Output of a DFT surrogate

We ran ML-r2SCAN with spin–orbit coupling on KNa2AsO4 (I-42m) and found that its magnitude of the conduction-band spin splitting is 0.0 meV.
When Ni2Te3S3F16 (P21) is calculated with ML-r2SCAN with spin–orbit coupling, the magnitude of the conduction-band spin splitting is 5.2 meV.
We ran ML-r2SCAN with spin–orbit coupling on LaRhCl6 (C2) and found that its magnitude of the conduction-band spin splitting is 1.6 meV.
We ran ML-r2SCAN with spin–orbit coupling on LiTl2ScCl6 (Fm-3m) and found that its magnitude of the conduction-band spin splitting is 0.0 meV.
We ran ML-r2SCAN with spin–orbit coupling on Ba2HfTe4 (P2_1/m) and found that its magnitude of the conduction-band spin splitting is 0.0 meV.
We ran ML-r2SCAN with spin–orbit coupling on FrGaH3 (C2/m) and found that its magnitude of the conduction-band spin splitting is 0.0 meV.
When Cu2CdPtS4 (I-42m) is calculated with ML-r2SCAN with spin–orbit coupling, the magnitude of the conduction-band spin splitting is 8.8 meV.
When Li6H5Cl (C2/m) is calculated with ML-r2SCAN with spin–orbit coupling, the magnitude of the conduction-band spin splitting is 0.0 meV.
When C8H7ClFNO (Cc) is calculated with ML-r2SCAN with spin–orbit coupling, the magnitude of the conduction-band spin splitting is 0.0 meV.
When SrLiYAgSeF5 (P4/nmm) is calculated with ML-r2SCAN with spin–orbit coupling, the magnitude of the conduction-band spin splitting is 0.0 meV.
We ran ML-r2SCAN with spin–orbit coupling on Mg9SnTe3Se2O24 (Pm) and found that its magnitude of the conduction-band spin splitting is 0.0 meV.
When Nb2Mo3O14 (Cm) is calculated with ML-r2SCAN with spin–orbit coupling, the magnitude of the conduction-band spin splitting is 0.1 meV.
We ran ML-r2SCAN with spin–orbit coupling on C12H19SrO4 (P1) and found that its magnitude of the conduction-band spin splitting is 0.0 meV.
We ran ML-r2SCAN with spin–orbit coupling on ScSBr (Pmmn) and found that its magnitude of the conduction-band spin splitting is 0.0 meV.
When Cd3Sn3Ir4S6 (P1) is calculated with ML-r2SCAN with spin–orbit coupling, the magnitude of the conduction-band spin splitting is 28.0 meV.
We ran ML-r2SCAN with spin–orbit coupling on H28S9N22F2 (C2) and found that its magnitude of the conduction-band spin splitting is 0.0 meV.